A fitted model's guesses for real and hypothetical materials:

Ag3Ir (P6_3/mmc, No. 194) by ML-r2SCAN → estimated band gap 0.00 eV
In0.0625Ga0.9375As0.875Sb0.125/Al0.625Ga0.375As0.1875P0.8125 on Al0.9375Ga0.0625As(110) by ML-HSE06 + SOC (remark: this method failed a lab check) → valence band offset ΔE_v (positive if lower in Al0.625Ga0.375As0.1875P0.8125) 0.85 eV
FrRbFeP2O7 (P-1, No. 2) by ML-r2SCAN+U (remark: without LO-TO splitting) → highest optical phonon frequency at Γ 1176 cm⁻¹
film of W(110) on TaN-terminated Ta2N(11−21) by ML-r2SCAN+rVV10 (remark: this method failed a lab check) → ideal work of separation 4.92 J/m2
SrMoO4(101)/trigonal SiO2(10-10) junction, coincidence cell 2 by ML-r2SCAN+rVV10 with HSE06 band edges → valence band offset ΔE_v (positive if lower in SiO2) 0.27 eV
La2Cr3Te6 (C2/m, No. 12), (11-2) surface by ML-r2SCAN → electron work function 4.05 eV
glassy S0.74Ge0.13Ga0.07Si0.06 by an ML model of a learned potential → density ρ 2.23 g/cc
Ba3Hf2O7 (Cm), Nb on Hf's site by ML-DD-RSH-CAM (remark: further charges may be stable) → (+/0) charge transition level above the VBM 4.49 eV
LiF(100)/AlN(10-10) by ML-r2SCAN+rVV10 (remark: this method failed a lab check) → ideal work of separation 1.00 J/m2
CuZn(110) on Hf-ended SrHfO3(010) (orthorhombic perovskite structure) by ML-r2SCAN+rVV10 (remark: this method failed a lab check) → ideal work of separation 1.03 J/m2
Sr9Tl3P17 (P1, No. 1) by ML-r2SCAN → direction-averaged coefficient of linear thermal expansion (CLTE) at 300 K 13.3 ppm/°C
Tl2Al2Sb2O7 (P-3m1, No. 164), neutral O vacancy defect, μ_O at the O-rich limit by ML-r2SCAN → E_form 4.54 eV
Ba2SbH (P4/nmm, No. 129) by ML-r2SCAN (remark: without LO-TO splitting) → highest optical phonon frequency at Γ 912 cm⁻¹
amorphous SiO2/HfO2 with a mixed-oxide dipole layer (75% Te, 25% Nb) by ML-r2SCAN (remark: a learned potential made the glass; this method failed a lab check; the HfO2 is largely crystalline) → change in threshold voltage -0.803 V
Mg2Br3Cl (C2/m, No. 12) by ML-HSE06 → estimated band gap 5.79 eV
Lu2AgGa (Fm-3m) by ML-r2SCAN → free-carrier plasma frequency 3.77 eV
Ru3Sb/a-SiO2 gate stack by ML-r2SCAN (remark: a learned potential made the glass; this method failed a lab check) → effective gate work function φ_m,eff 4.46 eV
crystalline BaWC2 on amorphous ZrO2 with 2 O/nm² between them by ML-r2SCAN (remark: a learned potential made the glass) → unrelaxed interfacial separation energy per unit area 2.89 J/m2
La3NiAl (P4_2/mnm, No. 136) by ML-r2SCAN → G-modulus 18.1 GPa
C12H11ClN2O (P21) by ML-r2SCAN → effective mass of electrons 6.2 m₀
β-Al1.25Ga0.75O3/β-Al1.5Ga0.5O3 on β-Al0.75Ga1.25O3(010) by an ML model of a dielectric-dependent hybrid + SOC (remark: this method failed a lab check) → conduction band offset ΔE_c (positive if lower in β-Al1.25Ga0.75O3) 0.19 eV
Ca3AgAu2In3 (P-62m, No. 189) by ML-r2SCAN → compression modulus 60 GPa
glassy B0.68C0.25N0.07 (density 3.109 g/cm³) by ML-r2SCAN (remark: a learned potential made the glass) → DC dielectric constant 15.0
amorphous Ge33Se67 by an ML model of a learned potential → density ρ 3.93 g/cc